A fitted model's guesses for known or invented materials:

Within ML-r²SCAN, Cu4PtIn3Te8 (P-4) is found to have an absolute value of the spin polarization at EF of 2.9 %.

MnGe2 (I4/mcm) was studied in ML-r²SCAN, where its absolute value of the spin polarization at EF equals 0.0 %.